Values estimated by a neural network for known or invented materials

| formula | symmetry | case | functional | remark | result |
|---|---|---|---|---|---|
| HfO2-WO3-GeO2 glass (45 mol% WO3 and 7 mol% GeO2, balance HfO2) | - | - | ML-r2SCAN+rVV10 | a learned potential made the glass | E-modulus 64 GPa |
| Ge16S75Sb9 glass | - | - | ML-r²SCAN | a learned potential made the glass | static dielectric constant ε0 7.5 |
| PdAs2O6 | Pmna | - | ML-r²SCAN | - | ε∞ 3.46 |
| As5Hf28Sb67 glass | - | - | ML-r2SCAN with HSE06's shift | a learned potential made the glass; this method failed a lab check | predicted optical gap E_opt from Tauc extrapolation 1.35 eV |
| Zr3B2N2 | P-6m2 | - | ML-r²SCAN | - | predicted band gap 0.00 eV |
| Fm-3m Ag(110) on P-43m Cu3TaS4(100) | - | - | ML-r2SCAN+rVV10 with HSE06 band edges | this method failed a lab check | n-type barrier height 0.91 eV |
| TiCrB | C2/m | (51-1) surface | ML-RPBE | - | CO adsorption energy (RPBE) -2.53 eV |
| germanium/In0.6875Ga0.3125P heterostructure, coherently strained to (110)-oriented InP | - | - | ML-HSE06 + SOC | this method failed a lab check | VBO (Ge relative to In0.6875Ga0.3125P) 0.96 eV |
| PbO-GeO2 glass (45 mol% GeO2, balance PbO) | - | - | ML-r2SCAN with HSE06's shift | a learned potential made the glass; this method failed a lab check | predicted optical gap E_opt from Tauc extrapolation 3.55 eV |
| BiSnF5 | P21/c | interstitial F | ML-r2SCAN+rVV10 with HSE06 band edges | further charges may be stable | ε(1-/0) − Ev 1.32 eV |
| Nb3V3Zn4Sn2Ir6 | P2_1/m | - | ML-r²SCAN | - | shear modulus of elasticity 82 GPa |
| amorphous Ge18Si9Te60Se13 | - | - | an ML model of a learned potential | - | ρ 4.84 g/cm^3 |
| PdTi2O6 | C2/c | (31-3) face | ML-r2SCAN+U | - | E_vac − E_VBM 7.27 eV |
| interface between CuZn(110) and Al-terminated lithium aluminate (101) (γ-LiAlO2 structure) | - | - | ML-r2SCAN+rVV10 with HSE06 band edges | - | n-type barrier height 3.12 eV |
| Ta4ReP4 | I4/m | - | ML-r²SCAN | - | bulk resistivity at room temperature 54 μΩ cm |
| TiGeTe6 | C2/m | O on Te's site, in the growth that favours it most | ML-r2SCAN+rVV10 with HSE06 band edges | further charges may be stable | ΔHf (EF = E_VBM + Eg/2) 2.17 eV |
| Mg2Al4Pb5O18 | R3 | vacant Mg site, at the chemical potential limit most favorable to the defect | ML-r2SCAN with HSE06 band edges | further charges may be stable | ΔHf (EF = E_VBM + Eg/2) 3.61 eV |
| In0.1875Al0.3125Ga0.5As/GaAs0.0625Sb0.9375 heterostructure, coherently strained to (001)-oriented InP | - | - | ML-HSE06 + SOC | this method failed a lab check | CBO (GaAs0.0625Sb0.9375 relative to In0.1875Al0.3125Ga0.5As) 0.41 eV |
| Ge2Hf19Al39 | Pmmm | (011) face | ML-r²SCAN | - | E_surf 1.72 J/m2 |
| In0.125Al0.375Ga0.5As0.5625P0.4375/In0.25Al0.125Ga0.625As heterostructure, coherently strained to (110)-oriented GaAs | - | - | ML-HSE06 + SOC | this method failed a lab check | VBO (In0.125Al0.375Ga0.5As0.5625P0.4375 relative to In0.25Al0.125Ga0.625As) -0.44 eV |
| LaCuS2 | P3m1 | - | ML-HSE06 with spin-orbit coupling where it matters, averaged at 300 K, over all directions | - | average effective mass of holes with the HSE06 hybrid functional 1.12 m_e |
| RaLa2MnCdSnTe7 | P-1 | - | ML-r2SCAN+rVV10 | - | CBM effective mass 0.77 m_e |
| Mo3Ge contact to germanium(001) | - | - | ML-r2SCAN with HSE06 band edges | this method failed a lab check | n-type barrier height 0.61 eV |
| Hf3Y/amorphous hafnium oxide stack | - | - | ML-r²SCAN | a learned potential made the glass; this method failed a lab check | effective metal work function 3.35 eV |